Machine-learning estimates, not calculations

formula & functional & interface separation energy [J/m²] \\
\hline
film of ScPt (110) on Fe$_3$Al (110) & ML-estimated r2SCAN+rVV10 & 3.2 \\
Pm-3m YMg(100) on I41/amd YSi2(001) & ML-estimated r2SCAN+rVV10 & 2.8 \\